Surrogate-model predictions

fcc Co(100)/orthorhombic Cs$_{2}$P$_{3}$(100) interface / ML-estimated r2SCAN+rVV10 (remark: this method failed a lab check: work of separation) / work of separation W$_{sep}$ 1.2 J/m^2
TaN(10$\bar{1}$0) (P$\bar{6}$m2)/cubic SnF$_{3}$(110) interface / ML-estimated r2SCAN+rVV10 (remark: this method failed a lab check: work of separation) / work of separation W$_{sep}$ 1.1 J/m^2
fcc Ac(100)/hexagonal TaSi$_{2}$(0001) interface / ML-estimated r2SCAN+rVV10 / work of separation W$_{sep}$ 2.6 J/m^2
K(110)/NaTaO$_{3}$(120) stack / ML-estimated r2SCAN+rVV10 (remark: this method failed a lab check: a work of adhesion's change between two substrates) / work of separation W$_{sep}$ 0.8 J/m^2
hexagonal Zr(10$\bar{1}$1)/bcc W(100) interface / ML-estimated r2SCAN+rVV10 / work of separation W$_{sep}$ 5.8 J/m^2
Pnma BaI2(100) on Cmc21 Bi2SiO5(100) / ML-estimated r2SCAN+rVV10 / work of separation W$_{sep}$ 0.8 J/m^2
Fm-3m HfB12(100) on Pbcm TlF(100) / ML-estimated r2SCAN+rVV10 (remark: this method failed a lab check: work of separation) / work of separation W$_{sep}$ 0.6 J/m^2
tetragonal PtS(110)/tetragonal CuBSe$_{2}$(101) interface / ML-estimated r2SCAN+rVV10 / work of separation W$_{sep}$ 1.5 J/m^2
R-3m Sb(0001) on Fd-3m C(111) / ML-estimated r2SCAN+rVV10 (remark: this method failed a lab check: work of separation) / work of separation W$_{sep}$ 2.2 J/m^2
cubic HoTe(100)/orthorhombic Sr$_{3}$As$_{4}$(110) interface / ML-estimated r2SCAN+rVV10 (remark: this method failed a lab check: work of separation) / work of separation W$_{sep}$ 0.9 J/m^2
cubic SrMnO$_{3}$(110)/fluorite CaF$_{2}$(110) interface / ML-estimated r2SCAN+rVV10 / work of separation W$_{sep}$ 1 J/m^2
TiN(001)/Li$_{2}$CO$_{3}$(001) stack / ML-estimated r2SCAN+rVV10 (remark: this method failed a lab check: a work of adhesion's change between two substrates) / work of separation W$_{sep}$ 0.5 J/m^2
orthorhombic SrHfO$_{3}$(101)/orthorhombic SiS$_{2}$(010) interface / ML-estimated r2SCAN+rVV10 / work of separation W$_{sep}$ 0.4 J/m^2
orthorhombic HfSi(001)/hexagonal Tm(0001) interface / ML-estimated r2SCAN+rVV10 / work of separation W$_{sep}$ 2.9 J/m^2
cubic YZn(100)/trigonal MgI$_{2}$(01$\bar{1}$1) interface / ML-estimated r2SCAN+rVV10 (remark: this method failed a lab check: work of separation) / work of separation W$_{sep}$ 0.9 J/m^2
cubic SrPd$_{2}$(110)/cubic GaN(110) interface / ML-estimated r2SCAN+rVV10 (remark: this method failed a lab check: work of separation) / work of separation W$_{sep}$ 2.1 J/m^2